Approximate values: calculated results with some random noise added.

The E_m along [0 0 1] obtained with approximate DFT-HSE06 for helium interstitial migration in SnO2 (P42/mnm, rutile, q = 0) is 0.3 eV.
The approximate DFT-HSE06 value of the migration barrier in the (0 0 1) plane for copper interstitial migration in WSe2 (P63/mmc, bulk 2H, q = +1) is about 0.3 eV.
In this work, the energy barrier for three-dimensional migration for potassium interstitial migration in Y2O3 (Ia-3, bixbyite, q = +1) at the approximate DFT-HSE06 level is about 1.63 eV.
The approximate DFT-r2SCAN migration barrier in the (0 0 1) plane for Sn migration by the vacancy mechanism in GaN (P63mc, wurtzite, on Ga's site, paired with a vacancy of Ga, charge -2) is 2.24 eV.
The approximate DFT-r2SCAN value of the E_m along [0 0 1] for vacancy-mediated carbon diffusion on the oxygen sublattice in SnO2 (P42/mnm, rutile, q = 0, unpaired electrons: 2) (remark: At the lowest form or the saddle a carrier is only weakly bound, and spreads over much of the supercell) is about 2.52 eV.
The approximate DFT-HSE06 value of the E_m along [0 0 1] for copper interstitial migration in SnO2 (P42/mnm, rutile, q = +2, unpaired electrons: 1) is 0.11 eV.
Density functional theory with approximate DFT-r2SCAN puts the migration barrier in the (0 0 1) plane for phosphorus interstitial migration in BeO (P63mc, wurtzite, q = +5) (remark: In r2SCAN another form that isn't compact lies up to 0.1 eV below the one that the barrier counts from) at about 3.30 eV.
If approximate DFT-r2SCAN is used for gallium interstitial migration in YF3 (Pnma, orthorhombic, q = +1), the resulting E_m along [0 1 0] is 1.2 eV.
The approximate DFT-r2SCAN number for the energy barrier for three-dimensional migration of vacancy-mediated tungsten diffusion on the titanium sublattice in TiC (Fm-3m, rock-salt) (remark: The C atoms round a vacancy of Ti can bond to each other in many ways, of which a search meets only some) is 7.16 eV.
The approximate DFT-r2SCAN value of the migration barrier in the (0 0 1) plane for vacancy-mediated calcium diffusion on the aluminum sublattice in Al2O3 (R-3c, corundum, q = -4) (remark: 2 of the search's elastic bands or relaxations gave no result, which could hide a lower path; The guest and the vacancy have formal charges of one sign, so they may repel, and be kept together only by the definition) is about 3.29 eV.
